{"formula": "MoY/HfO2 gate stack", "xc": "ML-r2SCAN", "remark": "a learned potential made the glass", "unrelaxed interfacial separation energy per unit area [J/m²]": 3.4}
{"formula": "Hf19.3La6.9Si4.5Zr3.8O65.5 glass", "xc": "ML-r2SCAN", "remark": "a learned potential made the glass", "zero-frequency dielectric constant": 18}